The following values are all machine-learning estimates of the named functional's results, rather than calculations or measurements. Some random noise has been added.

Here the relaxed separation energy per unit area for Ir(111) deposited over P at an areal density of 3.3 nm^-2 on LaPO4(001) (monazite structure) (remark: this method failed a lab check: a work of adhesion's change between two substrates) is given by surrogate r2SCAN+rVV10 as about 0.4 J/m2.
This section concerns La(111) on anti-rutile-type Ti2N(101) with 2.6 Cl atoms per square nanometre trapped beneath the film (remark: this method has passed no lab check, and failed one on pairs that react), whose relaxed separation work (lower of the values for leaving the impurity on the film or on the substrate) in surrogate r2SCAN+rVV10 is about 1.88 J/m2.
The film-substrate work of separation (including relaxation, with the impurity remaining on the surface where it is more stable) obtained with surrogate r2SCAN for the CoAl(110)/tungsten carbide-type TaN(10-10) interface after the addition of 2.6 atoms/nm² of O (remark: not checked against measurements) is about 1.0 J/m2.
Our surrogate r2SCAN+rVV10 estimate of the relaxed separation work (lower of the values for leaving the impurity on the film or on the substrate) for rhombohedral trifluoride-type AlF3(01-12) covered first with B at 0.85 monolayer coverage and then with Ti(0001) (remark: this method failed a lab check: a work of adhesion's change between two substrates) is about 0.95 J/m².
For the work of separation for the interface between Cr(110) and rock salt-type MgO(110) containing Ti at 12.1 atoms per nm² (remark: not checked against measurements), the surrogate r2SCAN value is 2.2 J/m2.
Evaluating the relaxed separation work (lower of the values for leaving the impurity on the film or on the substrate) for Pb(111) on tungsten carbide-type TaN(10-10) with 3.6 Mg atoms per square nanometre trapped beneath the film (remark: this method has passed no lab check, and failed one on pairs that react) with surrogate r2SCAN+rVV10 gives 1.3 J/m².
Modelling the Co(0001)/HfO2(111) (baddeleyite structure) stack with Cl at a coverage of 3/4 ML between the layers (remark: not checked against measurements) with surrogate r2SCAN, one finds that the relaxed separation work is 0.53 J/m².
For the relaxed separation work of the interface between Na(110) and B-ended MoB2(0001) (rhombohedral MoB2 structure) containing H impurities at 1.1e15 cm⁻² (remark: not checked against measurements), surrogate r2SCAN yields 1.1 J/m².
In the surrogate r2SCAN description of the Au(111)-on-Nb-ended NbB2(0001) (aluminium diboride structure) interface carrying 1 ML of C (remark: not checked against measurements), the work of separation is 0.9 J/m².
The table lists the surrogate r2SCAN work of adhesion (energy per area to part the interface into relaxed surfaces, leaving the impurity where the energy is lower) for the Ta(110)-on-HfO2(110) (polar orthorhombic hafnia structure) interface carrying Si at an areal density of 2.7 nm^-2 (remark: not checked against measurements) as 1.25 J/m².
Going by surrogate r2SCAN+rVV10, the work of separation (relaxed, with the impurity staying on whichever surface gives the lower energy) for the interface between Ag(001) and Mo2N(001) (anti-anatase structure) containing C impurities at 4.2e14 cm⁻² (remark: this method has passed no lab check, and failed one on pairs that react) should be 1.40 J/m2.
